Within ML-r2SCAN+rVV10, Sc(0001)/Zr-terminated SrZrO3(101) (remark: this method failed a lab check) is found to have a work of separation of 2.03 J/m². Within ML-r2SCAN+rVV10 with HSE06 band edges, CuPd(110)/CaO(001) is found to have an electron barrier of 3.01 eV.